- Na4AgCl6 (#9), neutral missing Ag atom, Ag-rich regime: ML-r2SCAN+rVV10 defect formation energy 2.1 eV
- Mg2VN3 (#36), vanadium on the Mg site: ML-DD-RSH-CAM (remark: further charges may be stable) transition level above valence band (+1/0) 2.5 eV
- BaYCuTe3 (#63), Cu interstitial migration, ion charge: 1, path: the easiest: ML-HSE06 on a learned potential's paths migration barrier 0.7 eV
- Y2Se3 (#70), Pd substituting for Se: ML-DD-RSH-CAM (remark: further charges may be stable) transition level above valence band (0/-1) 2.0 eV
- La4ScIn3O16 (#5): ML-DFT-r2SCAN hole mass 4 m_e
- CsTh2As3 (#164): ML-r2SCANh static permittivity 22
- L12 ScRh3(110) on a D8m W5Si3(100) substrate: ML-r2SCAN+rVV10 (remark: this method failed a lab check) work of separation 4.5 J/m²
- Ba(110) on top of B-terminated aluminium diboride-structured AlB2(0001): ML-r2SCAN+rVV10 (remark: this method failed a lab check) work of separation 2.6 J/m²
- A15 W, dilute Te solute: ML-DFT-r2SCAN heat of solution from its element 3.0 eV
- antimony-tellurium glass (66 at.% Sb and 34 at.% Te): ML-r2SCAN+rVV10 (remark: a learned potential made the glass) Young's modulus 26 GPa
- germanium-silicon-antimony-tellurium-sulfur glass (24 at.% Ge, 22 at.% Si, 5 at.% Sb, 15 at.% Te and 34 at.% S): ML-r2SCAN+D3 (remark: a learned potential made the glass) formation energy -0.2 eV/atom
- Zn23.3Sn15Ga3.3O58.3 glass: ML-r2SCAN+rVV10 (remark: a learned potential made the glass) Young's modulus 112 GPa
- Ba9La2K12(1 2 0) surface (#12): ML-r2SCAN+rVV10 surface energy 0.3 J/m2
- crystalline Ti3YN4/a-HfO2: ML-DFT-r2SCAN (remark: a learned potential made the glass; this method failed a lab check) effective work function 3.5 eV
- KBrO2 (#15), neutral missing K atom, K-rich regime: ML-DFT-r2SCAN defect formation energy 4.7 eV
- Ge20.6B17.3Al2.4O37.6N22.1 glass: ML-r2SCAN with HSE06's shift (remark: a learned potential made the glass; this method failed a lab check) estimated Tauc gap 4.1 eV
- In(101) on top of cubic perovskite-structured KTaO3(110): ML-r2SCAN+rVV10 (remark: this method failed a lab check) work of separation 0.5 J/m²
- MgCdGe2As4 (#82), Al substituting for Mg: ML-DFT-HSE06 (remark: further charges may be stable) transition level above valence band (+1/0) 1.1 eV
- Sr2Co3Ni3Ge3 (Cmm2), (001) surface: ML-DFT-r2SCAN work function 2.3 eV
- trigonal MgCl2(0001) on a rhombohedral LaAlO3(11-20) substrate: ML-r2SCAN+rVV10 (remark: this method failed a lab check) work of separation 0.3 J/m²
- Pm-3m K3OI(110) on P-4m2 AlInP2(100) [zincblende (110)]: ML-r2SCAN+rVV10 with HSE06 band edges valence offset (film less substrate) 1.2 eV
- Mn25Ga4Fe10Ag2Ru6Pt3 (#25): ML-DFT-r2SCAN bulk modulus 129 GPa
- Na2BO2(OH) (#62): ML-DFT-r2SCAN bulk modulus 52 GPa
- K6TeCl4 (#63): ML-r2SCAN+rVV10 (remark: without LO-TO splitting) top optical phonon 202 cm-1